ML estimates for known or invented materials:

crystal; space group; method; mean electron effective mass [m_e]
Mn4O12P3; P-1; ML-r2SCAN; 10.6